Machine-learning estimates for known or invented materials:

ML-DFT-HSE06 run on Li3AgSe2 (space group Ibam) finished: optical dielectric constant = 4.84
ML-DFT-HSE06 run on RaZnV2O7 (space group P21/c) finished: optical dielectric constant = 3.46